A fitted model's guesses.

ML-r2SCAN+rVV10 with HSE06 band edges predicts that the LaScO3(010)–Rh(111) interface has an electron barrier of 3.49 eV.
ML-r2SCAN+rVV10 predicts that CsTa25Te6Se4 (112) (P-4) has a surface energy of 0.80 J/m².
ML-r2SCAN predicts that YHg3 (10-12) (P6_3/mmc) has a work function of 3.90 eV.
ML-r2SCAN+rVV10 predicts that the As(0001)/ML GaS junction has a unrelaxed work of separation of 0.22 J/m².